Estimates, from a fitted model

For each compound: ML-estimated characteristic Debye temperature [K]; ML-estimated polycrystalline bulk modulus [GPa]; ML-estimated hardness [GPa]; ML-estimated total thermal conductivity [W/(m K)]
Er3Si4Ni29B10 = 426 202 10.6 13
Sn0.03Ca0.97S = 431 64 2.83 9
DyAsSb2B2 = 324 92 7.0 9
Rh2In2Er = 223 117 3.82 28
TiGeFe = 455 157 8.6 5.5
AgHSe = 159 29.2 0.67 0.75
Pt0.08Co0.92 = 411 191 2.62 66
YIO = 223 37.8 3.22 3.5